ML estimates for known or invented materials.

* PdPrSb (space group Pnma, no. 62), (010)-oriented surface: ML-RPBE adsorption energy of O by RPBE -1.07 eV
* AlMoS3 (space group R-3), S and Al on each other's sites, charge: 0: ML-r2SCAN+rVV10 energy to exchange two nearby atoms 5.50 eV
* PtPdZnBaO₆ (space group P3̄1m, no. 162), (21̄1̄2)-oriented surface: ML-DFT (r2SCAN) surface energy 1.18 J/m2
* PbF₄(001) [I4/mmm]/NaHoS₂(0001) [R3̄m] junction, coincidence cell 2: ML-r2SCAN+rVV10 (remark: this method failed a lab check) work of separation 1.16 J/m²